Estimates, from a fitted model

# ML-estimated energy gap [electron-volts]; ML-estimated melting point [K]; ML-estimated static dielectric constant
Tm2S2.8O0.2 | 2.8 1900 15
B1 Br2 Cu2 K1 O3 | 2.9 970 5.5
HgGaAlTe4 | 1.5 1000 13
Gd3.8La0.2Se3S4 | 1.5 1700 20
K3Gd(AsO4)2 | 5.1 1400 10
zinc rubidium tin selenide (ZnRb2SnSe4) | 2.2 1100 8
Nd3.9Dy0.1Se3O4 | 1.9 1800 21
lanthanum bismuth silver sulfide (La2BiAgS5) | 1.5 1500 38
EuSn0.2Cu2Ge0.8S4 | 2.1 1300 11
C6 Ge1 In1 | 2.1 1500 9
Ga1.67Sb0.33Te0.3 | 0.66 660 24
B0.15C0.85 | 3.0 2100 6.6
BaLiSb0.25As0.75 | 1.2 1400 19
Ge2Cr | 0.36 1200 55
ytterbium yttrium fluoride (Yb0.15Y0.85F3) (Pnma) | 6.8 1500 10
Cl9 N1 Se1 | 2.9 270 5.3